Ru (10-11)–ML GaTe interface by ML-r2SCAN+rVV10 => rigid work of separation 1.46 J m-2
NiTe2–ML MoTe2 interface by ML-r2SCAN+rVV10 => rigid work of separation 0.31 J m-2
monolayer Sb2Te3 on Co(10-10) by ML-r2SCAN+rVV10 => rigid work of separation 2.26 J m-2
Ni (100)–ML Bi2Te3 interface by ML-r2SCAN+rVV10 => rigid work of separation 2.80 J m-2